Surrogate-model predictions

hexagonal MoC (10-10)/hexagonal CuScO2 (11-20)
functional: surrogate r²SCAN+rVV10
remark: this method failed a lab check: work of separation
W_sep: 1.51 J/m2

P3121 Te(10-10) on I-42d AgAlTe2(110)
functional: surrogate r²SCAN+rVV10
W_sep: 0.4 J/m2

hexagonal Ti (10-11)/orthorhombic RuB2 (001)
functional: surrogate r²SCAN+rVV10
W_sep: 5.62 J/m2

orthorhombic ScAlO3 (100)/orthorhombic Sr3GeO (100)
functional: surrogate r²SCAN+rVV10
W_sep: 1.23 J/m2